According to ML-r2SCAN+U, tetragonal Li2Ni3(V2O7)2 in P4bm, #100 has a bulk modulus B of 90 GPa. At the ML-r2SCAN+rVV10 level, AgPtSb4 in P2/m shows a bulk modulus B of 84 GPa.